At the ML-r2SCAN level, Ca₃LaGa₆Ru₂ (Cmmm) shows an interband part of Im ε(ω) at a photon energy of 1.25 eV of 23.3.

At the ML-r2SCAN level, HfCaZn2La (Amm2) shows a product of electrical resistivity ρ and carrier mean free path λ of 23.5 ×10⁻¹⁶ Ω m².

At the ML-r2SCAN+rVV10 level, Ba₂IrLiN (P4/mmm) shows an interband part of Im ε(ω) at a photon energy of 5 eV of 3.48.

At the ML-DD-RSH-CAM level, the point defect Nb_Ti in PbTi₂O₆ (C2/m) (remark: further charges may be stable) shows a (+1/0) donor level below the conduction band of 0.08 eV.